Estimates, from a fitted model

For each compound: ML-estimated band gap energy [electron volts]; ML-estimated H_V [GPa]; ML-estimated formation energy [eV/atom]
K2MgSe6Sn2 (P4/ncc): 1.9 1.31 -0.9
CdGaLaTe4: 1.2 1.97 -0.9
Bi3B0.8C0.2TeO9: 2.9 4.33 -1.5
CsMn0.04Re0.96O4: 4.0 1.60 -1.9
FSSr: 2.8 2.71 -3.0
Pr2S0.95Se0.05O2: 4.1 5.6 -3.6
CaZr(BiO3)2 (R-3): 3.0 5.0 -2.4
BaPrS3Tl: 2.4 1.77 -1.9